Surrogate-model predictions

Q: What does ML-predicted r2SCAN+rVV10 give for a bcc Li (110)/tetragonal CaMoO₄ (112) stack (remark: this method failed a lab check: work of separation)?
A: The W_sep is 1.5 J m-2.

Q: What does ML-predicted r2SCAN+rVV10 give for Pm-3m SrHg(110) on Pbcm CaNb2O4(100) (remark: this method failed a lab check: work of separation)?
A: The W_sep is 1 J m-2.

Task: estimate the ML-predicted r2SCAN+rVV10 result for Fm-3m Cu(100) on Pm-3m ZrRh3(100).
Answer: W_sep 3.8 J m-2

Q: What does ML-predicted r2SCAN+rVV10 give for a bcc V (110)/tetragonal BaMoO₄ (112) stack (remark: this method failed a lab check: work of separation)?
A: The W_sep is 2.2 J m-2.

Q: What does ML-predicted r2SCAN+rVV10 give for SrO-terminated cubic perovskite-type SrTiO₃ (001) with an Os (0001) overlayer (remark: this method failed a lab check: a work of adhesion's change between two substrates)?
A: The W_sep is 0.8 J m-2.

Q: What does ML-predicted r2SCAN+rVV10 give for SiO₂ (101) (α-cristobalite type) with a Zn (0001) overlayer (remark: this method failed a lab check: a work of adhesion's change between two substrates)?
A: The W_sep is 0.2 J m-2.

Q: What does ML-predicted r2SCAN+rVV10 give for a hexagonal WS₂ (0001)/hexagonal GaN (10-10) stack?
A: The W_sep is 0.4 J m-2.

Q: What does ML-predicted r2SCAN+rVV10 give for a zinc-blende ZnTe (110)/cubic LiCl (100) stack?
A: The W_sep is 0.2 J m-2.